Within ML-r2SCAN meta-GGA, ScIrO4 (#14) is found to have an estimated smallest direct band-gap energy Eg,dir of 0.2 eV. Within ML-r2SCAN meta-GGA, Os2Be2AlSiH (P1) is found to have an estimated smallest direct band-gap energy Eg,dir of 1.3 eV. Within ML-HSE06 hybrid DFT, NH4Li(H2PO4)2 (#14) is found to have an estimated smallest direct band-gap energy Eg,dir of 7.6 eV. SrFeSi2O6 (#87) was studied in ML-HSE06 hybrid DFT, where its estimated smallest direct band-gap energy Eg,dir equals 3.6 eV. CsKSiTe3 (P21/c) was studied in ML-HSE06 hybrid DFT, where its estimated smallest direct band-gap energy Eg,dir equals 2.1 eV. LuBi3O4Cl4 (#38) was studied in ML-r2SCAN+rVV10, where its estimated smallest direct band-gap energy Eg,dir equals 3.3 eV. Within ML-r2SCAN+rVV10, schuetteite (basic mercuric sulfate) (#152) is found to have an estimated smallest direct band-gap energy Eg,dir of 1.3 eV. Y4Si3GeO12 (#15) was studied in ML-r2SCAN meta-GGA, where its estimated smallest direct band-gap energy Eg,dir equals 3.8 eV. Within ML-HSE06 hybrid DFT, Ra2Co(AlO3)2 (#12) is found to have an estimated smallest direct band-gap energy Eg,dir of 4.2 eV. AuInS2 (P2/c) was studied in ML-r2SCAN+rVV10, where its estimated smallest direct band-gap energy Eg,dir equals 1.3 eV. ZnB2As4S10 (#5) was studied in ML-HSE06+D3, where its estimated smallest direct band-gap energy Eg,dir equals 2.7 eV. Within ML-HSE06 hybrid DFT, AgCoRhF6 (#47) is found to have an estimated smallest direct band-gap energy Eg,dir of 3.2 eV. YBiSiO5 (#61) was studied in ML-HSE06 hybrid DFT, where its estimated smallest direct band-gap energy Eg,dir equals 5.2 eV. CdBGaTe2Se2 (P1) was studied in ML-HSE06 hybrid DFT, where its estimated smallest direct band-gap energy Eg,dir equals 2.3 eV. TeZnCrO5 (#14) was studied in ML-r2SCAN+U, where its estimated smallest direct band-gap energy Eg,dir equals 1.1 eV. Within ML-r2SCAN+rVV10, La8Al4Co5O15 (C2/c) is found to have an estimated smallest direct band-gap energy Eg,dir of 0.5 eV. Within ML-HSE06 hybrid DFT, Ag8Hg3Sc4TiF28 (#6) is found to have an estimated smallest direct band-gap energy Eg,dir of 2.6 eV. Within ML-B3LYP, SrC2 (I4/mmm) is found to have an estimated smallest direct band-gap energy Eg,dir of 3.9 eV. KPN2 (#122) was studied in ML-SCAN, where its estimated smallest direct band-gap energy Eg,dir equals 4.8 eV. Within ML-r2SCAN+rVV10, U(PO4)F2 (#59) is found to have an estimated smallest direct band-gap energy Eg,dir of 1.6 eV. TiPtGe (F-43m) was studied in ML-r2SCAN+rVV10, where its estimated smallest direct band-gap energy Eg,dir equals 1.9 eV. Within ML-HSE06 hybrid DFT, Ag2Li2Cu6Be2As4Se13 (#23) is found to have an estimated smallest direct band-gap energy Eg,dir of 1.4 eV. silver tungstate (Ag2WO4) (#2) was studied in ML-r2SCAN meta-GGA, where its estimated smallest direct band-gap energy Eg,dir equals 1.9 eV. FrTlBa2TiNb2O10 (#9) was studied in ML-r2SCAN meta-GGA, where its estimated smallest direct band-gap energy Eg,dir equals 2.5 eV. Ni2AlScO5 (#187) was studied in ML-r2SCAN+U, where its estimated smallest direct band-gap energy Eg,dir equals 2.9 eV. Within ML-HSE06 hybrid DFT, HgAu2F8 (#14) is found to have an estimated smallest direct band-gap energy Eg,dir of 3.8 eV. RuC6N4H12Cl2 (#2) was studied in ML-HSE06 hybrid DFT, where its estimated smallest direct band-gap energy Eg,dir equals 4.2 eV. Mg3Ga2Se6 (#146) was studied in ML-r2SCAN+rVV10, where its estimated smallest direct band-gap energy Eg,dir equals 1.9 eV. Mn2As4O13 (#20) was studied in ML-r2SCAN+U, where its estimated smallest direct band-gap energy Eg,dir equals 1.6 eV. NiTiTaO6 (#102) was studied in ML-HSE06 hybrid DFT, where its estimated smallest direct band-gap energy Eg,dir equals 2.1 eV. Within ML-HSE06 hybrid DFT, KRb2Bi3 (#62) is found to have an estimated smallest direct band-gap energy Eg,dir of 0.7 eV. Within ML-HSE06 hybrid DFT, SnTa4O12 (#60) is found to have an estimated smallest direct band-gap energy Eg,dir of 4.6 eV.